Surrogate-model predictions

sapphire (alumina), Sn replacing Al adjacent to a vacancy on the O sublattice by ML-HSE => binding energy (positive if they attract) (Sn_Al(-1) + v_O(-1) → Sn_Al–v_O(-2)) 2.45 eV
4H-silicon carbide (space group P6₃mc), interstitial Zr diffusion, q=+1 by surrogate r²SCAN => migration barrier 2.13 eV